These calculated values have been blurred a little, so none is exact

wurtzite AlN, one N atom in an interstitial position next to Ga on the Al sublattice | approximate HSE06 | pair binding energy (Ga_Al(0) + N_i(+2) → Ga_Al–N_i(+2)) 0.36 eV
silicon, S_Si-N_i complex | approximate HSE06 | binding energy (positive if they attract) (S_Si(+1) + N_i(-1) → S_Si–N_i(0)) 1.77 eV
low quartz (SiO2), As substituting for Si as a nearest neighbour of substitutional S on the O site | approximate HSE06 | defect-pair binding energy for As_Si(+1) + S_O(0) → As_Si–S_O(+1) 1.16 eV
4H-SiC, Mg_Si-Si_C complex | approximate HSE06 | stabilization energy of the pair in Mg_Si(+1) + Si_C(+1) + h⁺ → Mg_Si–Si_C(+3) 4.21 eV
zinc-blende CdTe, As on Te's site next to P on Te's site | approximate HSE06 | binding energy (positive if they attract) (between neutral defects) 0.42 eV
zinc-blende InP (space group F-43m), O on P's site next to a vacancy of In | approximate HSE06 (remark: O_P–v_In can rearrange into a lower defect; v_In can rearrange into a lower defect) | fixed-charge binding energy (q = -2) 2.01 eV
Ge-I, Ga on Ge's site next to S on Ge's site | approximate HSE06 | binding energy, neutral complex from neutral partners 1.41 eV
m-HfO2, Sc on Hf's site next to Sc on Hf's site | approximate HSE06 | binding energy (positive if they attract) (Sc_Hf(0) + Sc_Hf(0) → Sc_Hf–Sc_Hf(0)) 1.1 eV
zinc-blende GaSb, V_Ga defect directly beside the H interstitial | approximate HSE06 | reaction energy gain for v_Ga(-3) + H_i(+1) → v_Ga–H_i(-2) 1.84 eV
wurtzite ZnO, substitutional copper on the zinc sublattice beside chlorine substituting for oxygen | approximate HSE06 | binding energy in the neutral charge state 0.98 eV
beta-Si3N4, titanium replacing a silicon atom next to the silicon vacancy | approximate HSE06 (remark: the host may rearrange around Ti_Si–v_Si(-2); Ti_Si–v_Si can rearrange into a lower defect; v_Si can rearrange into a lower defect) | fixed-charge binding energy (q = -2) 0.39 eV
zircon (ZrSiO4), first-neighbour pair formed by a single O vacancy and the O monovacancy | approximate HSE06 | stabilization energy of the pair in v_O(+2) + v_O(+2) → v_O–v_O(+4) 1.2 eV
β-Ga2O3, substitutional Si on the Ga site and the H_i defect on neighbouring sites | approximate HSE06 | charge-neutral pair binding energy 0.6 eV
HfSiO4 (space group I41/amd), P_Si-Ti_Hf pair | approximate HSE06 | binding energy (positive if they attract) (P_Si(+1) + Ti_Hf(0) → P_Si–Ti_Hf(+1)) 0.74 eV
hexagonal GeO2, P_Ge-Si_Ge pair | approximate HSE06 | binding energy (Fermi level at the host's own trapped hole's level) -0.07 eV
bixbyite In2O3, F substituting for O paired with a Hf atom occupying an In site | approximate HSE06 | binding energy with the Fermi level at mid-gap -0.15 eV
fluorite CaF2, substitutional O on the F sublattice paired with a V_Ca vacancy | approximate HSE06 (remark: the host may rearrange around O_F–v_Ca(-1); O_F–v_Ca can rearrange into a lower defect; the host may rearrange around v_Ca(0)) | E_B (neutral) 0.69 eV
cubic Y2O3, N on O's site next to a vacancy of O | approximate HSE06 | complex binding energy for total charge 0 0.44 eV
Si2N2O (space group Cmc21), Al on Si's site next to a vacancy of N | approximate HSE06 (remark: Al_Si–v_N can rearrange into a lower defect; v_N can rearrange into a lower defect) | complex binding energy for total charge 0 1.71 eV
B3 AlAs, Si_Al-V_Al complex | approximate HSE06 (remark: Si_Al–v_Al can rearrange into a lower defect; v_Al can rearrange into a lower defect) | binding energy of the pair in charge state 0 0.22 eV
alpha-Al2O3 (space group R-3c), Ca_Al-Cl_O complex | approximate HSE06 | neutral-state association energy 8.25 eV
zinc-blende ZnS, Ag on the Zn sublattice immediately neighbouring interstitial H | approximate HSE06 | energy lowering upon pairing, Ag_Zn(0) + H_i(+1) → Ag_Zn–H_i(+1) 0.61 eV
hexagonal GaN, Be at a Ga site next to a Sn atom occupying a Ga site | approximate HSE06 | binding energy (positive if they attract) (Fermi level at the conduction band's bottom) 0.59 eV
HfZrO4 (space group Pc), Mg on the Hf site next to N on the O site, an ordered alloy | approximate HSE06 | pair binding energy at total charge +2 3.03 eV
BN (space group F-43m), sulfur replacing a nitrogen atom beside beryllium replacing a boron atom | approximate HSE06 | defect-pair binding energy for Be_B(-1) + S_N(+1) → Be_B–S_N(0) 1.17 eV
crystalline InGaZnO4, with Ga and Zn ordered in rows, substitutional Si on the Ga site adjacent to one Si atom in place of a host Ga atom | approximate HSE06 | fixed-charge binding energy (q = +2) -0.07 eV
diamond, Al_C-C_i complex | approximate HSE06 | complex binding energy for total charge -2 1.96 eV
rutile SnO2, one F atom in place of a host O atom as a nearest neighbour of a single Ga atom replacing Sn | approximate HSE06 | equilibrium binding energy at mid-gap 1.11 eV
zinc-blende SiGe, F_i interstitial beside a C_Si substitution, an ordered alloy | approximate HSE06 (remark: C_Si–F_i(-1) can rearrange into a lower defect; C_Si(0) can rearrange into a lower defect; F_i can rearrange into a lower defect) | binding energy of the -1 complex -0.25 eV
hexagonal La2O3, Sr at a site normally held by La in the first coordination shell of a single La vacancy | approximate HSE06 (remark: Sr_La–v_La(+1) can rearrange into a lower defect; the host may rearrange around Sr_La–v_La(+1); a lower state of Sr_La–v_La(+1) may be missing; the host may rearrange around Sr_La(+1); the host may rearrange around v_La(0)) | binding energy associated with Sr_La(+1) + v_La(0) → Sr_La–v_La(+1) 1.92 eV
zinc-blende GaAs (space group F-43m), N on the As sublattice directly beside a single C atom replacing As | approximate HSE06 | binding energy (Fermi level at the conduction band's bottom) -0.43 eV
2H-MoS2, N on S's site next to P on S's site | approximate HSE06 | binding energy (positive if they attract) (N_S(0) + P_S(-1) + h⁺ → N_S–P_S(0)) 0.45 eV